Estimates for ideal, clean interfaces

| Crystal | Theory | Ideal work of separation [J/m2] |
|---|---|---|
| Mg₄Nb₂O₉ (0001) deposited on Mg₂Si (111) | ML-estimated r²SCAN+rVV10 | 1.13 |